Formula  Symmetry  Case  Functional  Remark  Result
orthorhombic Rb2Al2Sb3  Pbca  -  ML-r2SCAN+rVV10  -  electron effective mass 0.65 m0
rhombohedral Y3Lu2Ga3O12  R-3  interstitial Lu  an ML model of the study of a defect (r2SCAN, against HSE06's band edges, with one trapped carrier's self-interaction removed)  further charges may be stable  defect formation energy at mid-gap under the most favorable growth conditions 3.45 eV
CuAu(101)/Ti-terminated 211 MAX-structured Ti2AlN(0001)  -  -  ML-r2SCAN+rVV10  this method failed a lab check  interface separation energy 4.30 J/m2
Ru2S  Pnma  -  ML-r²SCAN  -  formation energy from the elements -0.16 eV per atom